A fitted model's guesses for real and hypothetical materials

We ran ML-RPBE on the (01-12) surface of Pd4InGa3 [R3] and found that its energy of hydrogen adsorption with the revised Perdew–Burke–Ernzerhof (RPBE) functional is 0.05 eV.

We ran an ML model of the study of adsorption in HSE06+D4 (starting from r²SCAN's structures) on a Cr2GaN MAX phase(0001) slab and found that its adsorption energy of nitrogen from HSE06 with the D4 dispersion correction is -1.82 eV.

We ran ML-RPBE on a Ti3NbZn2(110) slab [#65] and found that its energy of carbon adsorption with the revised Perdew–Burke–Ernzerhof (RPBE) functional is 0.62 eV.

When the (001) surface of Pt4Bi3Te [Pmmn] is calculated with ML-RPBE, the energy of nitrogen adsorption with the revised Perdew–Burke–Ernzerhof (RPBE) functional is 2.01 eV.

We ran ML-RPBE on a NaBaCa(0001) slab [#162] and found that its energy of hydrogen adsorption with the revised Perdew–Burke–Ernzerhof (RPBE) functional is -0.45 eV.

We ran an ML model of the study of adsorption in HSE06+D4 (starting from r²SCAN's structures) on a TaMn7Fe7Co(111) slab [#69] and found that its adsorption energy of hydrogen from HSE06 with the D4 dispersion correction is -0.95 eV.

When a ZrFe3Si2(112) slab [#12] is calculated with ML-DFT-r2SCAN, the CO adsorption energy (r2SCAN) is -2.16 eV.

When a SrY6ThON7(211) slab [#123] is calculated with ML-DFT-r2SCAN, the adsorption energy E_ads of H at the r2SCAN level is -0.74 eV.

We ran an ML model of the study of adsorption in HSE06+D4 (starting from r²SCAN's structures) on a Sc4GaSiN2(0001) slab [#187] and found that its adsorption energy of fluorine from HSE06 with the D4 dispersion correction is -3.54 eV.

When the (110) surface of NiBaSi2 [Pmc21] is calculated with ML-DFT-r2SCAN, the H2O adsorption energy (r2SCAN) is -0.69 eV.

We ran ML-RPBE on a Ba2GaAsN(101) slab [#11] and found that its DFT-RPBE CO adsorption energy is -0.83 eV.

We ran ML-RPBE on the (112) surface of Cu2HfO4 [I41/amd] and found that its energy of hydrogen adsorption with the revised Perdew–Burke–Ernzerhof (RPBE) functional is -1.43 eV.

When a Pr2Ru3Al(01-12) slab [#166] is calculated with ML-BEEF-vdW, on RPBE's structures, the ΔE_ads of H* (DFT, BEEF-vdW) is -0.75 eV.

We ran ML-DFT-r2SCAN on a TiGeO4(010) slab [#65] and found that its adsorption energy E_ads of C at the r2SCAN level is 4.72 eV.

We ran an ML model of the study of adsorption in HSE06 (starting from r²SCAN's structures) on the (001) surface of Dy3Fe3Zn [Cmcm] and found that its HSE06-calculated hydrogen adsorption energy ΔE_H is -0.97 eV.

When a Mg6Zn16Si7(111) slab [#225] is calculated with ML-RPBE, the energy of oxygen adsorption with the revised Perdew–Burke–Ernzerhof (RPBE) functional is -0.99 eV.

When a Cr3Co4(001) slab [#139] is calculated with ML-RPBE, the energy of hydrogen adsorption with the revised Perdew–Burke–Ernzerhof (RPBE) functional is -0.39 eV.

We ran an ML model of the study of adsorption in HSE06 (starting from r²SCAN+rVV10's structures) on a Li7BiSe2S2(100) slab [#120] and found that its HSE06-calculated sulfur adsorption energy ΔE_S is -0.39 eV.

When the (10-10) surface of Mg2Si3O8 [P63mc] is calculated with ML-RPBE, the energy of nitrogen adsorption with the revised Perdew–Burke–Ernzerhof (RPBE) functional is 2.21 eV.

We ran ML-RPBE on the (001) surface of PbSi4Te5 [I4/mmm] and found that its DFT-RPBE CH3 adsorption energy is 1.21 eV.

We ran an ML model of the study of adsorption in HSE06+D4 (starting from r²SCAN's structures) on a K2Co3Se4(011) slab [#69] and found that its adsorption energy E_ads of OH calculated using HSE06 with the D4 dispersion correction is 0.66 eV.

We ran ML-RPBE on a Li6In7(0001) slab [#166] and found that its DFT-RPBE OH adsorption energy is -1.25 eV.

When the (111) surface of LaPtSn [F-43m] is calculated with an ML model of the study of adsorption in HSE06+D4 (starting from r²SCAN's structures), the adsorption energy E_ads of OH calculated using HSE06 with the D4 dispersion correction is -1.63 eV.

We ran ML-RPBE on a Si(SeO3)2(011) slab [#14] and found that its energy of hydrogen adsorption with the revised Perdew–Burke–Ernzerhof (RPBE) functional is 0.70 eV.

We ran an ML model of the study of adsorption in HSE06+D4 (starting from r²SCAN's structures) on an IrGaSn(001) slab [#129] and found that its adsorption energy of hydrogen from HSE06 with the D4 dispersion correction is -0.07 eV.

We ran ML-DFT-r2SCAN on a Ca6Pd7O16(110) slab [#220] and found that its H2O adsorption energy (r2SCAN) is -1.18 eV.

When a GeO2(33-1) slab [#9] is calculated with an ML model of the study of adsorption in HSE06+D4 (starting from r²SCAN's structures), the adsorption energy of hydrogen from HSE06 with the D4 dispersion correction is -0.68 eV.

When a GdVO4(010) slab [#60] is calculated with ML-DFT-r2SCAN, the adsorption energy E_ads of H at the r2SCAN level is 0.02 eV.

We ran ML-RPBE on a W2PdGa3(001) slab [#99] and found that its energy of chlorine adsorption with the revised Perdew–Burke–Ernzerhof (RPBE) functional is -0.97 eV.

When a CaNiSi2O6 clinopyroxene(110) slab is calculated with an ML model of the study of adsorption in HSE06+D4 (starting from r²SCAN's structures), the adsorption energy E_ads of NH3 calculated using HSE06 with the D4 dispersion correction is -1.42 eV.

When a Ti5As2C3(0001) slab [#166] is calculated with ML-RPBE, the energy of nitrogen adsorption with the revised Perdew–Burke–Ernzerhof (RPBE) functional is -1.24 eV.

We ran ML-DFT-r2SCAN on a La2MgZn3Ni6(111) slab [#216] and found that its adsorption energy E_ads of F at the r2SCAN level is -2.41 eV.